Output of a DFT surrogate for possibly hypothetical materials:

With ML-DFT (r2SCAN), we obtain for a monoclinic KTaOBr4(001) slab (space group C2) an adsorption energy of OH by r2SCAN of 1.94 eV.
Calculations on rhombohedral FeLaO3 (space group R-3) with ML-r2SCAN+U, with HSE06's ε∞ yield a static dielectric constant of 31.3.
With an ML model of a learned potential, we obtain for a-Ge0.45Ti0.43La0.12O1.94 a density of 4.24 g/cm³.
Calculations on Ibam SiS2(110) on Pmc21 AlGaN2(100) [wurtzite (11-20)] with ML-r2SCAN+rVV10 (remark: this method failed a lab check) yield a work of separation of 0.32 J/m².
Calculations on a-Hf0.07Sb0.06Se0.87 with ML-r2SCAN with HSE06's shift (remark: a learned potential made the glass; this method failed a lab check) yield a predicted Tauc gap of 1.33 eV.
Calculations on orthorhombic Ra8Sm3ScMo4O24 (space group Ima2) with ML-r2SCAN+U yield a hole mass of 6.0 m_e.
With an ML model of a learned potential, we obtain for amorphous La51Sb36Ti13 oxide a density of 5.37 g/cm³.
With ML-r2SCAN+rVV10, we obtain for face-centered cubic Au (111) deposited on cubic SnTe (100) (remark: this method failed a lab check) a work of separation of 1.10 J/m².
With ML-r2SCAN+D3, we obtain for a-As0.2Sb0.09Te0.58Se0.13 (remark: a learned potential made the glass) a predicted gap without tail states of 1.00 eV.
Calculations on triclinic Hg16Cd15PbO16Se16 (space group P1) with ML-DFT (r2SCAN) yield a bulk modulus of 59 GPa.
With ML-r2SCAN+U, we obtain for monoclinic Ac2RuTeO6 (space group C2/m) a predicted band gap of 0.96 eV.
With ML-hybrid DFT (HSE06), we obtain for a-Ga0.16Cr0.1Se0.48S0.26 (remark: a learned potential made the glass) a predicted gap without tail states of 1.78 eV.
Calculations on trigonal KNbTeO6 (space group P-31c) with ML-hybrid DFT (HSE06) yield a predicted band gap of 3.78 eV.
With ML-r2SCAN+rVV10 with HSE06 band edges, we obtain for P-3m1 CaMg2Sb2(0001) on Pmna PdP2O6(210) a valence offset (film less substrate) of 1.88 eV.
Calculations on Ba20La4PdS3 (space group C2/c) with ML-DFT (r2SCAN) yield a formation energy of -0.51 eV/atom.
With ML-DFT (r2SCAN), we obtain for a-SiAlOxNy (Si:Al = 59:41, O:N = 75:25) (remark: a learned potential made the glass) a static dielectric constant of 6.74.
With ML-DFT (r2SCAN), we obtain for the (10-1) surface of monoclinic Sc2O2(SO3) (space group P21/c) (from the bulk band edges) an ionization energy of 7.08 eV.
With ML-DFT (r2SCAN), we obtain for a monoclinic In3GeCN3(10-1) slab (space group Pm) a surface energy of 1.42 J/m2.
Calculations on amorphous Si52Sr48 oxynitride with 35% N with ML-DFT (r2SCAN) (remark: a learned potential made the glass) yield a predicted gap with tail states of 2.85 eV.
Calculations on an Al0.6875Ga0.3125P0.8125Sb0.1875/Si heterostructure grown on Cd0.625Mg0.375S(110) with ML-HSE06 + SOC (remark: this method failed a lab check) yield an electron barrier from the first layer into the second of -0.42 eV.
With an ML model of the study of adsorption in HSE06+D4 (starting from r2SCAN's structures), we obtain for a rhombohedral Mg3Co2As5(01-18) slab (space group R-3m) an adsorption energy of CO by HSE06+D4 of -1.58 eV.
Calculations on orthorhombic CoGe2 (110) deposited on cubic TiC (100) with ML-r2SCAN+rVV10 (remark: this method failed a lab check) yield a work of separation of 2.38 J/m².
With ML-r2SCAN+rVV10, we obtain for orthorhombic Cs2AgGaSb2 (space group Ibam) a formation energy of -0.44 eV/atom.
Calculations on monoclinic SrTh(PO4)2 (space group C2) with ML-hybrid DFT (HSE06) yield a predicted band gap of 6.99 eV.
Calculations on tetragonal LiNb2VRh4Zn3Te (space group P-42m) with ML-DFT (r2SCAN) yield a bulk modulus of 158 GPa.
With ML-r2SCAN+rVV10 with HSE06 band edges, we obtain for rhombohedral B6As (01-12) covered by tetragonal Bi2OS2 (001) a valence offset (film less substrate) of 0.58 eV.
With ML-r2SCAN+rVV10 with HSE06 band edges, we obtain for the InTaO4 (010)/Pd (001) interface an electron barrier of 2.33 eV.
With ML-r2SCAN+rVV10, we obtain for amorphous Mg55Al45 oxynitride with 30% N (remark: a learned potential made the glass) a formation energy of -2.42 eV/atom.
With an ML model of a learned potential, we obtain for a-Al0.45Y0.31Si0.2Ti0.04O1.62 a density of 3.59 g/cm³.
Calculations on orthorhombic Ag3AlGe2 (space group Imma) with ML-DFT (r2SCAN) yield a bulk modulus of 83 GPa.
With ML-DFT (r2SCAN), we obtain for Y2BiRuO8 (space group Cmmm) a formation energy of -2.14 eV/atom.
Calculations on trigonal Sc2ZrOs2Cd (space group P-3m1) with ML-DFT (r2SCAN) yield a plasma frequency of 3.80 eV.